Properties predicted by machine learning for possibly hypothetical materials:

ML-HSE06 + SOC run on Hg0.3125Cd0.6875S–Zn0.5625Cd0.3125Mg0.125S0.3125Se0.6875 heterointerface, (001) orientation, at the in-plane lattice constant of InP (remark: this method failed a lab check) finished: hole barrier from the first layer into the second = -0.18 eV
ML-r²SCAN+rVV10 run on TlPbCl3 (Pnma, no. 62), temperature: 300 finished: mean lattice thermal conductivity with one isotope of each element at 300 K by the Boltzmann equation in r2SCAN = 0.52 W/(m K)
ML-r²SCAN with HSE06 band edges run on PdGa5 on SiGe(110) (remark: this method failed a lab check) finished: electron barrier = 0.89 eV
ML-r²SCAN with HSE06 band edges run on Cr2B9P13 (Amm2, no. 38), Cr vacancy, in the growth that favours it most (remark: further charges may be stable) finished: formation energy with Fermi level in mid gap = 2.61 eV
ML-RPBE run on NaAuS (C2/m), (001) surface finished: adsorption energy of N by RPBE = 2.62 eV
ML-DFT-r2SCAN run on MgZr2C (P63/mmc, no. 194), pair of C_Mg and Mg_C antisite defects, charge: 0 finished: energy to exchange two nearby atoms = 4.89 eV
ML-DFT-r2SCAN run on La3Mg (Pmmn) finished: formation energy = -0.03 eV per atom
ML-r²SCAN+rVV10 run on P42/nmc HfO2(001) on P-3m1 CaMg2As2(0001) (remark: this method failed a lab check) finished: work of separation = 0.88 J/m²
ML-DFT-r2SCAN run on Sr2Sn (P63/mmc, no. 194) finished: predicted band gap = 0.06 eV
ML-DFT-r2SCAN run on Sc5Ta9AlN10 (R-3m, no. 166) (remark: without LO-TO splitting) finished: highest zone-center phonon = 632 cm⁻¹
ML-r²SCAN+rVV10 run on SiTe21Mo4W7Se3 (Cm) finished: mean lattice thermal conductivity with one isotope of each element at 300 K by the Boltzmann equation in r2SCAN = 11.5 W/(m K)
ML-r²SCAN+rVV10 run on rhombohedral BiI3 (01-12)/cubic BeS (110) interface (remark: this method failed a lab check) finished: work of separation = 0.16 J/m²